Neural-network predictions (not calculations)

ML-r2SCAN+rVV10 gives cubic AmKFr2Br6 (Fm-3m, no. 225) a hole mass of 6.4 mₑ.
ML-r²SCAN gives monoclinic K2GeO2 (P21/c, no. 14) a conduction-band effective mass of 1.41 mₑ.